| Formula | Space group | System | Theory | Remark | Result |
|---|---|---|---|---|---|
| ScSbSe$_3$ | Pnma | Se-on-Sc antisite defect (Se$_\text{Sc}$) | ML-r2SCAN with HSE06 band edges | further charges may be stable | (+1/0) defect level above the top of the valence band 0.66 eV |
| NbO2 | I41/a | Ta on O's site | ML-DD-RSH-CAM | further charges may be stable | (+1/0) defect level above the top of the valence band 0.86 eV |
| Ni$_8$Sn$_7$Mn(BO$_3$)$_{16}$ | R$\bar{3}$ | - | ML-r2SCAN+U | - | shear modulus of elasticity 94 GPa |
| ZrGa$_4$ | Im$\bar{3}$m | (110) face | ML-r2SCAN meta-GGA | - | specific surface energy 0.91 J/m^2 |
| Hg0.6875Cd0.3125S/InP on InP(001) | - | - | ML-HSE06 with spin–orbit coupling | this method failed a lab check | valence-band edge of Hg$_{0.6875}$Cd$_{0.3125}$S above that of InP -0.25 eV |
| AlRu$_3$ | Fm$\bar{3}$m | neutral Ru vacancy (V$_\text{Ru}$), Ru-rich | ML-r2SCAN meta-GGA | - | ΔE$_f$ 1.08 eV |
| a-Y$_{0.41}$Ga$_{0.39}$Sr$_{0.2}$O$_{1.4}$ | - | - | ML-r2SCAN meta-GGA | a learned potential made the glass | static k value 14.5 |
| fcc Cu | - | isolated P impurity | ML-r2SCAN meta-GGA | - | E$_{sol}$ relative to the pure solute element 0.19 eV |
| amorphous silicon aluminum oxynitride (Si$_{0.82}$Al$_{0.18}$O$_{0.588}$N$_{0.882}$) | - | - | ML-r2SCAN+rVV10 | a learned potential made the glass | energy of formation from the elements -1.78 eV per atom |
| Ca2AgBiS4 | Fmm2 | Y on Ag's site | ML-HSE06 hybrid DFT | further charges may be stable | (+1/0) defect level above the top of the valence band 1.33 eV |
| BaZr$_{0.75}$Ti$_{0.25}$O$_3$/Sr$_{0.5}$Pb$_{0.5}$Hf$_{0.75}$Sn$_{0.25}$O$_3$ heterostructure on BaSnO$_3$(001) | - | - | an ML model of a dielectric-dependent hybrid with spin–orbit coupling | this method failed a lab check | valence-band edge of BaZr$_{0.75}$Ti$_{0.25}$O$_3$ above that of Sr$_{0.5}$Pb$_{0.5}$Hf$_{0.75}$Sn$_{0.25}$O$_3$ -0.75 eV |
| LaNiCuSi2 | I-4m2 | - | ML-r2SCAN meta-GGA | - | bulk modulus B 122 GPa |
| BiGaO$_3$/PbTiO$_3$ heterostructure on YLuO$_3$(001) | - | - | an ML model of a dielectric-dependent hybrid with spin–orbit coupling | this method failed a lab check | valence-band edge of BiGaO$_3$ above that of PbTiO$_3$ -0.26 eV |
| PtSi(100) [Pnma]/HfO$_2$(100) [P4$_2$/nmc] stack | - | - | ML-r2SCAN+rVV10 with HSE06 band edges | this method failed a lab check | electron barrier height 2.27 eV |
| ScZrIn | P6$_3$/mmc | (20$\bar{2}$1) face | ML-r2SCAN meta-GGA | - | WF 3.70 eV |
| amorphous Si57Al34Sr9 oxynitride with 33% N | - | - | ML-HSE06 hybrid DFT | a learned potential made the glass | predicted electronic gap counting tail states 4.45 eV |
| Sn$_2$MoO$_6$ | Cc | - | ML-r2SCAN+U | - | conduction-band effective mass 1.58 mₑ |
| fcc Ag | - | isolated Si impurity | ML-r2SCAN meta-GGA | - | E$_{sol}$ relative to the pure solute element 0.88 eV |
| IrIn2 | Fddd | In and Ir on each other's sites, charge: 0 | ML-r2SCAN meta-GGA | - | defect formation energy E$_{form}$ of a closely spaced antisite pair 1.88 eV |
| a-Si$_{0.53}$Li$_{0.27}$Al$_{0.2}$O$_{1.5}$ | - | - | ML-r2SCAN meta-GGA | a learned potential made the glass | static k value 5.64 |
| P212121 KAs(001) on P63/mmc GaS(0001) | - | - | ML-r2SCAN+rVV10 | this method failed a lab check | work of separation (WoS) 0.25 J/m^2 |
| Na2PaH3Br3 | P3m1 | - | ML-r2SCAN+rVV10 | - | conduction-band effective mass 11.5 mₑ |
| Pt$_2$Si(101)–Zr(0001) interface | - | - | ML-r2SCAN+rVV10 | this method failed a lab check | interfacial cleavage energy 4.09 J/m^2 |
| amorphous Ge79Si15La6 oxide | - | - | ML-r2SCAN with HSE06's shift | a learned potential made the glass; this method failed a lab check | predicted Tauc bandgap E$_g$ 4.99 eV |
| Sr$_6$SeTe$_5$ | C2/m | Se vacancy (V$_\text{Se}$) | ML-DD-RSH-CAM | further charges may be stable | (+1/0) defect level above the top of the valence band 2.46 eV |
| LiCuIn$_2$Te$_4$ | Pc | - | ML-HSE06 hybrid DFT | - | predicted E$_{gap}$ 1.61 eV |
| ZnBeSe$_2$ | P$\bar{4}$m2 | at 300 K | ML-r2SCAN meta-GGA | - | isotope-pure lattice thermal conductivity (LTC) 25.9 W/m-K |
| SrF$_2$(111)–Co(0001) interface | - | - | ML-r2SCAN+rVV10 with HSE06 band edges | - | electron barrier height 3.45 eV |
| a-Si$_{0.7}$W$_{0.2}$B$_{0.1}$O$_{2.15}$ | - | - | ML-r2SCAN with HSE06's shift | a learned potential made the glass; this method failed a lab check | predicted Tauc bandgap E$_g$ 4.75 eV |
| Mg$_7$HgH$_{16}$O$_{16}$ | P2$_1$2$_1$2$_1$ | neutral Mg vacancy (V$_\text{Mg}$), Mg-rich | ML-r2SCAN meta-GGA | - | ΔE$_f$ 8.83 eV |
| K3Mg2PaS6 | C2/m | As on S's site | ML-r2SCAN+rVV10 with HSE06 band edges | further charges may be stable | (0/-1) defect level above the top of the valence band 1.45 eV |
| CsScMo2O8 | P-3m1 | Y on Sc's site | ML-DD-RSH-CAM | further charges may be stable | (+1/0) defect level above the top of the valence band 1.87 eV |